# Surrogate-model predictions for materials that may not exist (not simulated directly)

NiCu4Ge [#11] by ML-r2SCAN -> saturation magnetization 0.025 T
Fr3CsF4 [Cmmm] by ML-r2SCAN shifted to the HSE06 gap -> optical constant n at 589 nm 1.57
amorphous Ta80B13Hf7 by ML-r2SCAN (remark: a learned potential made the glass) -> mean coordination number 12.3
FeInIr2 [#139] by ML-r2SCAN -> ρλ figure of merit along the worst transport axis 17.7 ×10⁻¹⁶ Ω m²
SrSe [Pm-3m] by ML-r2SCAN -> highest longitudinal-optic mode frequency at the Brillouin zone centre 183 cm-1
Li2YSi2 [#189] by ML-r2SCAN -> hyperbolic window width 0.002 eV
Nd3BeCrTe7 [#173] by ML-r2SCAN -> bulk modulus (K) 42 GPa
Sc2Mn7NiIr7Pt14 [P4/n] by ML-r2SCAN -> α_s (opaque sample) 35.6 %
FrGe2N3 [#36], at 300 K by ML-r2SCAN -> wavenumber below which vibrational modes carry 50% of the heat current 53.3 cm-1
SrPt4Y12 [Im-3] by ML-r2SCAN+rVV10 -> ratio of absorption cross-section to particle volume for a small sphere suspended in water at wavelengths of 700 to 1350 nm 6.18 μm²/μm³
LaYRhCo4Si2 [#129] by ML-r2SCAN -> net spin moment 0.002 μB/atom
Zn3NiAl8O16 [#115] by ML-r2SCAN+U and HSE06 -> maximum longitudinal piezoelectric strain constant 0.0 pC/N